Machine-learning estimates, not calculations

Compound, Functional, Remark, Result
cubic LaRu2 (100) with a hexagonal Mg (0001) overlayer, ML-estimated r2SCAN+rVV10, -, work of interfacial separation 2.32 J/m^2
M-NdNbO4 (22-1) with a tetragonal WSi2 (001) overlayer, ML-estimated r2SCAN+rVV10, this method failed a lab check: work of separation, work of interfacial separation 1.58 J/m^2
tetragonal WSi2 (110) with a cubic PtAl (111) overlayer, ML-estimated r2SCAN+rVV10, -, work of interfacial separation 3.44 J/m^2
orthorhombic RuP2 (001) with a γ-Ca2GeO4 (010) overlayer, ML-estimated r2SCAN+rVV10, -, work of interfacial separation 1.39 J/m^2
P63/mmc Pt2B(10-10) on Fm-3m LiI(110), ML-estimated r2SCAN+rVV10, this method failed a lab check: work of separation, work of interfacial separation 0.64 J/m^2
orthorhombic K2Se3 (010) with a pyrochlore Bi2Ir2O7 (100) overlayer, ML-estimated r2SCAN+rVV10, this method failed a lab check: work of separation, work of interfacial separation 1.18 J/m^2
Ia-3 Ho2O3(110) on F-43m AlP(110), ML-estimated r2SCAN+rVV10, -, work of interfacial separation 1.93 J/m^2
cubic PbS (110) with a tetragonal BaTiO3 (210) overlayer, ML-estimated r2SCAN+rVV10, -, work of interfacial separation 0.86 J/m^2
cubic LaRu2 (111) with a face-centered cubic Pd (111) overlayer, ML-estimated r2SCAN+rVV10, -, work of interfacial separation 3.63 J/m^2
cubic BaS (100) with a tetragonal MgF2 (100) overlayer, ML-estimated r2SCAN+rVV10, -, work of interfacial separation 0.63 J/m^2
Ce(001) on B-ended ScB2(0001) (aluminium diboride structure), ML-estimated r2SCAN+rVV10, "this method has passed no lab check, and failed one on pairs that react", work of separation (WoS) 5.12 J/m^2
R-3m RbHoS2(10-11) on R-3m Bi2Te3(0001), ML-estimated r2SCAN+rVV10, -, work of interfacial separation 0.22 J/m^2
bct In (101) with a cubic LuPd (110) overlayer, ML-estimated r2SCAN+rVV10, -, work of interfacial separation 1.84 J/m^2
cubic HoTl (110) with a tetragonal TiGa3 (112) overlayer, ML-estimated r2SCAN+rVV10, -, work of interfacial separation 2.15 J/m^2
C2/m Ta2Te3(20-1) on Pm-3n Nb3Pt(100), ML-estimated r2SCAN+rVV10, -, work of interfacial separation 1.69 J/m^2
trigonal PtSe2 (0001) with a tetragonal Cr5B3 (112) overlayer, ML-estimated r2SCAN+rVV10, -, work of interfacial separation 2.43 J/m^2
Im-3m Fe(100) on Im-3m Na(100), ML-estimated r2SCAN+rVV10, -, work of interfacial separation 1.1 J/m^2
L-Mg2NF (101) with an orthorhombic YSi (010) overlayer, ML-estimated r2SCAN+rVV10, this method failed a lab check: work of separation, work of interfacial separation 1.19 J/m^2
cubic BP (100) with an antifluorite Ir2P (100) overlayer, ML-estimated r2SCAN+rVV10, this method failed a lab check: work of separation, work of interfacial separation 5.71 J/m^2
B1 HoS (100) with a tetragonal Zr3Te (100) overlayer, ML-estimated r2SCAN+rVV10, -, work of interfacial separation 1.7 J/m^2
mullite-type Bi2Al4O9 (001) with an antifluorite Ir2P (100) overlayer, ML-estimated r2SCAN+rVV10, this method failed a lab check: work of separation, work of interfacial separation 1.05 J/m^2
L12 Ni3Si (110) with a cubic Laves phase NdMg2 (110) overlayer, ML-estimated r2SCAN+rVV10, -, work of interfacial separation 3.69 J/m^2
cubic CaO (100) with a cubic MgTe2 (110) overlayer, ML-estimated r2SCAN+rVV10, -, work of interfacial separation 0.42 J/m^2
orthorhombic La3TaO7 (001) with a cubic CdF2 (110) overlayer, ML-estimated r2SCAN+rVV10, -, work of interfacial separation 1.97 J/m^2